1. monolayer MoSi2N4/Fe(100): ML-r2SCAN+rVV10 rigid work of separation 0.50 J/m²
2. monolayer HfSe2 on Ti(10-11): ML-r2SCAN+rVV10 rigid work of separation 2.43 J/m²
3. monolayer PtTe2/RhTe2: ML-r2SCAN+rVV10 rigid work of separation 0.53 J/m²
4. monolayer ZrNCl/Cd(0001): ML-r2SCAN+rVV10 rigid work of separation 0.36 J/m²
5. monolayer GeSe/Nb(100): ML-r2SCAN+rVV10 rigid work of separation 5.26 J/m²
6. monolayer SnS2/Ag(111): ML-r2SCAN+rVV10 rigid work of separation 0.88 J/m²
7. monolayer WS2/In(001): ML-r2SCAN+rVV10 rigid work of separation 0.38 J/m²
8. monolayer α-In2Se3 (octahedral In down)/TaN(100): ML-r2SCAN+rVV10 rigid work of separation 2.91 J/m²
9. monolayer SnS2/NbSe2: ML-r2SCAN+rVV10 rigid work of separation 0.24 J/m²
10. monolayer PbI2/Cu(100): ML-r2SCAN+rVV10 rigid work of separation 0.48 J/m²
11. monolayer SnS on Tl(10-10): ML-r2SCAN+rVV10 rigid work of separation 0.45 J/m²
12. monolayer HfS2/Pb(111): ML-r2SCAN+rVV10 rigid work of separation 0.48 J/m²
13. monolayer BiOCl/MoSi2(110): ML-r2SCAN+rVV10 rigid work of separation 0.50 J/m²
14. monolayer arsenene/NiSi2(111): ML-r2SCAN+rVV10 rigid work of separation 0.73 J/m²
15. monolayer Bi2Se3/IrTe2: ML-r2SCAN+rVV10 rigid work of separation 0.29 J/m²
16. monolayer MoSe2 on Bi(01-12): ML-r2SCAN+rVV10 rigid work of separation 0.36 J/m²
17. monolayer GaTe/Cd(10-10): ML-r2SCAN+rVV10 rigid work of separation 0.32 J/m²
18. monolayer Bi2Se3/Nb(110): ML-r2SCAN+rVV10 rigid work of separation 5.31 J/m²
19. monolayer PdS2/Ir(110): ML-r2SCAN+rVV10 rigid work of separation 2.65 J/m²
20. monolayer WSSe (S side down)/Ni(111): ML-r2SCAN+rVV10 rigid work of separation 1.26 J/m²
21. monolayer TiS3/Re(10-10): ML-r2SCAN+rVV10 rigid work of separation 5.09 J/m²
22. monolayer Bi2Se3/Sc(0001): ML-r2SCAN+rVV10 rigid work of separation 5.70 J/m²
23. monolayer MoSi2N4 on Cd(10-10): ML-r2SCAN+rVV10 rigid work of separation 0.32 J/m²
24. monolayer HfS2 on PtTe: ML-r2SCAN+rVV10 rigid work of separation 0.28 J/m²